Estimated by a model fitted to DFT

Crystal; Space group; Case; Theory; Remark; Result
monoclinic HfO2; -; nearest-neighbour configuration of the N interstitial and one N atom in place of a host O atom; estimated HSE06; shallow levels aren't counted; thermodynamic charge transition level (-2/-4) from the valence band 4 eV
β-Si3N4; -; Mn_Si-Sc_Si pair; ML-HSE06; -; pair binding energy at total charge -1 0.21 eV
Hf0.5Zr0.5O2 in hafnia's polar orthorhombic form, with Hf and Zr in alternate (001) planes; -; complex of F on the O site and an extra, interstitial Co atom; estimated HSE06; -; binding energy associated with F_O(+1) + Co_i(+2) → F_O–Co_i(+3) -0.32 eV
rutile SnO2; P42/mnm; 1NN complex of the As_Sn substitutional defect with an interstitial Na atom; estimated HSE06; shallow levels aren't counted; transition level above valence band (+2/0) 2.31 eV
cubic Y2O3; Ia-3; Cu in place of one Y atom paired with Hf substituting for Y; estimated HSE06; shallow levels aren't counted; thermodynamic -1/-2 level above the valence band 5.54 eV
3C-SiC; -; gallium substituting for carbon paired with an extra, interstitial sodium atom; estimated HSE06; -; reaction energy gain for Ga_C(+1) + Na_i(+1) → Ga_C–Na_i(+2) 0.09 eV
Ga2O3; -; -1 state of the interstitial H atom, β-phase; ML-estimated HSE06; -; diffusion barrier 0.96 eV
w-AlN; -; complex of Se substituting for N and a N atom at an interstitial site; ML-estimated HSE06; shallow levels aren't counted; ε(0/-2) referenced to the valence band edge 4.47 eV